These calculated values have been blurred a little, so none is exact.

Within the approximate HSE06 hybrid DFT approximation, the barrier to long-range migration in three dimensions for Pd migration by the interstitial mechanism in CaF2 (Fm-3m, fluorite-type, charge 0) takes the value 0.98 eV.
For V_Ga-mediated B_Ga diffusion in GaSb (q = -3), we find the approximate HSE06 hybrid DFT barrier to long-range migration in three dimensions to be about 2.4 eV.
What does approximate r2SCAN meta-GGA give for the (0 0 1) in-plane migration barrier of Hf_i diffusion in rutile GeO2 (q = +2) (remark: At the lowest form or the saddle a carrier is only weakly bound, and spreads over much of the supercell)? 3.0 eV.
The approximate r2SCAN meta-GGA functional places the barrier to long-range migration in three dimensions for Ge_i diffusion in rhombohedral LaAlO3 (q = 0) (remark: r2SCAN's barrier changed by -0.39 eV from the smaller supercell to the larger, so it may not be converged in the cell's size) at about 1.36 eV.
Approximate r2SCAN meta-GGA puts the (0 0 1) in-plane migration barrier for W migration by the interstitial mechanism in SnO (P4/nmm, tetragonal, charge +2, unpaired electrons: 2) (remark: The search reached its limit of time before it had tried every likely hop, so a lower path is likelier than usual; r2SCAN's barrier changed by +0.36 eV from the smaller supercell to the larger, so it may not be converged in the cell's size; If the spin changes on the way, to 0 unpaired electrons, the barrier in r2SCAN could be as low as 2.15 eV; If the spin changes on the way, to 0 unpaired electrons, the barrier in HSE06 could be as low as 2.08 eV) at about 2.9 eV.
System: Cl_i diffusion in zinc-blende ZnS (q = -1); functional: approximate HSE06 hybrid DFT; barrier to long-range migration in three dimensions: about 0.05 eV.
The approximate HSE06 hybrid DFT functional places the migration energy barrier along the [0 0 1] direction for Mn migration by the interstitial mechanism in HfO2 (Pca21, polar orthorhombic, charge 0, unpaired electrons: 1) (remark: If the spin changes on the way, to 3 unpaired electrons, the barrier in r2SCAN could be as low as 1.61 eV; If the spin changes on the way, to 3 unpaired electrons, the barrier in HSE06 could be as low as 1.47 eV) at 1.97 eV.
Approximate r2SCAN meta-GGA | V_B-mediated In_B diffusion in zinc-blende BN (q = -3) | barrier to long-range migration in three dimensions | 3.72 eV
